These calculated values have been blurred a little, so none is exact

tungstenite (WS2) in P63/mmc, one Cl atom in place of a host S atom as a nearest neighbour of the Mo_W substitutional defect | approximate HSE06 | neutral binding energy: 0.3 eV
β-Ga2O3, Li substituting for Ga in the first coordination shell of a single Sn atom replacing Ga | approximate HSE06 | charge-conserving binding energy for Li_Ga(0) + Sn_Ga(+1) → Li_Ga–Sn_Ga(+1): 0.17 eV
diamond, nearest-neighbor pair of substitutional beryllium on the carbon sublattice and beryllium on the carbon site | approximate HSE06 | complex binding energy, Be_C(-1) + Be_C(0) → Be_C–Be_C(-1): 3.33 eV
InGaZnO4 in P2/m, complex of a W_In substitution and a vacancy on the Ga site, an ordered alloy | approximate HSE06 (remark: W_In–v_Ga(0) can rearrange into a lower defect; W_In–v_Ga can rearrange into a lower defect; W_In(+3) may not be converged; the host may rearrange around v_Ga(0); v_Ga can rearrange into a lower defect) | binding energy at E_F = mid-gap: 2.49 eV
zinc-blende CdTe, In on Cd's site next to In on Cd's site | approximate HSE06 | pair binding energy at total charge 0: -0.3 eV
HfZrO4 in Pc, single Si atom replacing Hf and Sr on the Hf sublattice side by side, an ordered alloy | approximate HSE06 (remark: the host may rearrange around Si_Hf–Sr_Hf(0)) | stabilization energy of the pair in Si_Hf(0) + Sr_Hf(0) → Si_Hf–Sr_Hf(0): 1.55 eV
wurtzite GaN, single Sc atom replacing Ga directly beside Ge on the Ga sublattice | approximate HSE06 | binding energy with pair and constituents neutral: -0.22 eV
SiGe, ordered as zinc blende (the real alloy is random), single O interstitial with B occupying one Si site as its nearest neighbour | approximate HSE06 (remark: B_Si(-1) can rearrange into a lower defect) | binding energy of the neutral pair: 0.05 eV